Approximate values from a learned model for known or invented materials (not first-principles results)

With ML-r2SCAN+rVV10, we obtain for orthorhombic Ta3N5(001)/orthorhombic CsPbBr3(010) (remark: this method failed a lab check) a work of interfacial separation of 0.89 J m⁻². With ML-r2SCAN+rVV10, we obtain for cubic HfN(100)/orthorhombic HfSi2(001) (remark: this method failed a lab check) a work of interfacial separation of 2.21 J m⁻².